All values below are estimates from a machine-learned model of what the named method would give, not calculations or measurements. Some random noise has been added.

This section concerns Sn(100) bonded to zircon-type ZrSiO4(101) with B at a coverage of 0.85 ML in between (remark: this method failed a lab check: a work of adhesion's change between two substrates), whose interfacial work of separation in ML-r2SCAN+rVV10 is 0.9 J/m².
Next is the Os(0001)/Ni2Si(210) (Co2Si structure) stack with 5.6 atoms/nm² of Zr between the layers (remark: this method has passed no lab check, and failed one on pairs that react), where ML-r2SCAN+rVV10 puts the relaxed work of separation (impurity left on the energetically preferred surface) at 3.66 J/m².
When the CuZn(110)/Ni2B(101) (CuAl2 structure) boundary decorated with B at 4.2 atoms per nm² (remark: this method has passed no lab check, and failed one on pairs that react) is treated with ML-r2SCAN+rVV10, the work of separation (relaxed, with the impurity staying on whichever surface gives the lower energy) is about 3.11 J/m2.
The work of separation that ML-r2SCAN+rVV10 assigns to Al3Sc(111) in contact with rhombohedral trifluoride-type AlF3(01-12) across an interface containing B impurities at 9.7e14 cm⁻² (remark: this method failed a lab check: a work of adhesion's change between two substrates) is 0.49 J/m2.
With the ML-r2SCAN functional, the film-substrate work of separation (including relaxation, with the impurity remaining on the surface where it is more stable) for Zn(0001) on CrB-type TaB(111) with F impurities at 4.9e14 cm⁻² where the two meet (remark: not checked against measurements) works out to 0.92 J/m2.
Within the ML-r2SCAN+rVV10 approximation, the work of separation after relaxation for the Au(001)/Al-ended Nb2AlC(0001) (211 MAX structure) boundary decorated with H at 13.0 atoms per nm² (remark: this method has passed no lab check, and failed one on pairs that react) takes the value 1.5 J/m2.
Going by ML-r2SCAN, the relaxed work of separation (cost per unit area of detaching the film, with the impurity on the more favourable face) for the Co(0001)-on-SrO-ended SrTiO3(001) (cubic perovskite structure) interface carrying 2.6 H atoms per square nanometre (remark: not checked against measurements) should be about 0.75 J/m².
